Estimates, from a fitted model

# ML-estimated formation enthalpy [eV per atom]; ML-estimated point of fusion [K]; ML-estimated Young's modulus [GPa]
KCdBr₃: -1.48 703 24.4
OsLa₂: -0.18 1261 48.8
CoB₃: -0.19 1774 387
O3Zr2: -3.36 2273 226
KGa₁₁O₁₇: -2.27 1857 183
K₂InBr₅: -1.53 718 16.1
Ag₃LiTe₂: -0.38 1035 33.7
Eu₂Pt₂O₇: -2.00 1852 201
Ca₀.₉Mn₀.₁O: -3.14 2262 180
SiAs₂O₇: -1.87 1188 152
HfAl₁.₈₅Si₁.₁₅: -0.49 1743 204
TiMnS₄: -1.10 1185 68
Mo3O4: -1.79 1675 169
Cs₃Hg₂: -0.21 431 6.7
FeBrO: -1.25 1016 47.4
IrSe: -0.17 1579 136
KCs₂LaCl₆ (Fm-3m, No. 225): -2.47 1082 20.8
HfAl₂.₄₃Zn₀.₅₇: -0.44 1628 189
CaHo₂O₄: -3.73 2413 166
SrPb₄: -0.34 819 39.0
Ta₅Se₄: -0.67 2010 129
Ga₂WN₄: -0.44 1727 161
NiSb₃: -0.17 947 105
Ba₃PrCr₃OF₁₆: -3.62 1345 71